Estimates, from a fitted model

# ML-estimated ionisation potential [electronvolts]; ML-estimated formation enthalpy [eV/atom]; ML-estimated bandgap [eV]; ML-estimated heat conductivity [W/(m K)]; ML-estimated Debye temperature [K]
ordered Sr4.5Ca1.5CuMo3O13, 4.13 -2.67 1.3 2.1 425
Si2Ag16Sb6Se9S12, 5.72 -0.26 1.6 0.20 161
Fm-3m Cs2AgBiBr1.24I4.76, 6.03 -1.03 2.0 0.29 120
RbTaCl6, 8.09 -1.76 3.5 0.73 132
Tl5Sn2Te6, 5.08 -0.30 0.40 0.35 113
Si3.6874Sn0.3206P2.92, 5.42 -0.20 1.3 7.6 460
Te0.69Se0.31, 5.49 -0.03 0.71 1.4 154
C3HO1.92N0.08Cl, 6.44 -0.38 2.3 2.9 235
Zn1.3Sn0.7N2, 5.70 -0.14 1.4 24 459
Fe4Au2O9, 6.44 -1.17 1.5 6.4 386
NaLi2As, 3.37 -0.71 1.8 3.4 408
AgHf3S6, 5.73 -1.54 1.4 3.3 228
Cd2Rb3Br4Cl3, 7.10 -1.71 4.2 0.67 165
Rb2Mg5As4, 3.54 -0.81 1.6 2.7 288
HgH3N2O4Br2, 7.58 -0.33 3.4 0.8 159
N6SrZr4, 4.17 -1.74 1.9 4.5 557